A fitted model's guesses for real and hypothetical materials (not first-principles results)

* MoB in contact with Si(111), with Sc segregation: ML-r2SCAN with HSE06 band edges (remark: this method failed a lab check) electron barrier height 0.4 eV
* ScCu2Ga in contact with GaN(10-10): ML-r2SCAN with HSE06 band edges (remark: this method failed a lab check) electron barrier height 0.8 eV
* YCo5 in contact with Si(110): ML-r2SCAN with HSE06 band edges (remark: this method failed a lab check) electron barrier height 0.5 eV
* La5Si3 on 4H-SiC(000-1): ML-r2SCAN with HSE06 band edges (remark: this method failed a lab check) electron barrier height 2.1 eV
* Hf5Ge3 in contact with CdTe(110): ML-r2SCAN with HSE06 band edges (remark: this method failed a lab check) electron barrier height -0.1 eV
* V3Si in contact with 4H-SiC(000-1): ML-r2SCAN with HSE06 band edges (remark: this method failed a lab check) electron barrier height 1.3 eV
* HfSi in contact with c-BN(001): ML-r2SCAN with HSE06 band edges (remark: this method failed a lab check) electron barrier height 3.3 eV
* Ti2N in contact with InGaP2(110): ML-r2SCAN with HSE06 band edges (remark: this method failed a lab check) electron barrier height 0.8 eV
* ScNi2 in contact with N-terminated diamond(100): ML-r2SCAN with HSE06 band edges (remark: this method failed a lab check) electron barrier height 3.4 eV
* RhBi in contact with Si(110), with As segregation: ML-r2SCAN with HSE06 band edges (remark: this method failed a lab check) electron barrier height 0.5 eV
* TaIr3 in contact with GaP(100): ML-r2SCAN with HSE06 band edges (remark: this method failed a lab check) electron barrier height 1.0 eV
* HfRh3 in contact with Si(111): ML-r2SCAN with HSE06 band edges (remark: this method failed a lab check) electron barrier height 0.6 eV
* HfW2 in contact with Ge(110): ML-r2SCAN with HSE06 band edges (remark: this method failed a lab check) electron barrier height 0.5 eV
* LaNi3 on Ge(001): ML-r2SCAN with HSE06 band edges (remark: this method failed a lab check) electron barrier height 0.3 eV
* PdSb2 in contact with c-BN(001): ML-r2SCAN with HSE06 band edges (remark: this method failed a lab check) electron barrier height 3.2 eV
* Zr2Cu on AlAs(001): ML-r2SCAN with HSE06 band edges (remark: this method failed a lab check) electron barrier height 0.6 eV
* TaNi2Ga in contact with SiGe(100): ML-r2SCAN with HSE06 band edges (remark: this method failed a lab check) electron barrier height 0.6 eV
* VSi2 on 6H-SiC(0001): ML-r2SCAN with HSE06 band edges (remark: this method failed a lab check) electron barrier height 1.2 eV
* VAu2 in contact with 3C-SiC(100): ML-r2SCAN with HSE06 band edges (remark: this method failed a lab check) electron barrier height 0.4 eV
* LaH2 in contact with Si(111), with N segregation: ML-r2SCAN with HSE06 band edges (remark: this method failed a lab check) electron barrier height 0.3 eV
* ZrIr3 in contact with GaN(10-10): ML-r2SCAN with HSE06 band edges (remark: this method failed a lab check) electron barrier height 1.2 eV
* Ni2Ga3 on Si(111), with segregated F: ML-r2SCAN with HSE06 band edges (remark: this method failed a lab check) electron barrier height 0.5 eV
* V3B2 in contact with InGaAs2(001): ML-r2SCAN with HSE06 band edges (remark: this method failed a lab check) electron barrier height 0.0 eV
* PdSi in contact with F-terminated diamond(100): ML-r2SCAN with HSE06 band edges (remark: this method failed a lab check) electron barrier height 1.4 eV
* MoB in contact with GaN(10-10): ML-r2SCAN with HSE06 band edges (remark: this method failed a lab check) electron barrier height 0.9 eV
* YGa2 in contact with InGaAs2(001): ML-r2SCAN with HSE06 band edges (remark: this method failed a lab check) electron barrier height -0.3 eV
* LaIr5 in contact with CdTe(001): ML-r2SCAN with HSE06 band edges (remark: this method failed a lab check) electron barrier height 0.1 eV
* NbPtSi in contact with AlN(000-1): ML-r2SCAN with HSE06 band edges (remark: this method failed a lab check) electron barrier height 2.4 eV
* NiB on InP(001): ML-r2SCAN with HSE06 band edges (remark: this method failed a lab check) electron barrier height 0.4 eV
* La3Sn7 in contact with InGaAs2(001): ML-r2SCAN with HSE06 band edges (remark: this method failed a lab check) electron barrier height -0.4 eV
* WNi4 in contact with Ge(111): ML-r2SCAN with HSE06 band edges (remark: this method failed a lab check) electron barrier height 0.6 eV
* Bi in contact with AlN(000-1): ML-r2SCAN with HSE06 band edges (remark: this method failed a lab check) electron barrier height 3.4 eV